# Predictions of a model fitted to DFT for possibly hypothetical materials (not simulated directly)

We ran ML-PBEsol on the (10-1) surface of Rb4La2BiFeF16 (P1) and found that its surface energy is 0.30 J/m².

We ran ML-r²SCAN+rVV10 on the (0001) surface of CsHo2Te3 (P-3m1) and found that its surface energy is 0.41 J/m².

When tetragonal As2Ir2K(001) surface (I4/mmm, No. 139) is calculated with ML-r²SCAN+rVV10, the surface energy is 0.46 J/m².

We ran ML-r2SCAN on monoclinic Cd9Ga14GeS32(110) surface (C2/m, No. 12) and found that its surface energy is 0.39 J/m².